Cu2In2SeS3 in C2, at 300 kelvin; ML-r2SCAN; anharmonic phonon linewidth as a percentage of phonon frequency (weighted by heat capacity): 2.62
PtGa2B4 in Immm; ML-r2SCAN; unscreened free-electron (Drude) plasma energy: 4.89 eV
ErAgSn in P63mc; ML-r2SCAN; solar-weighted absorptance of an optically thick sample: 49.2 %
Cs5Zn2Tl11 in Amm2; ML-r2SCAN; lowest plasma frequency ωp: 0.61 eV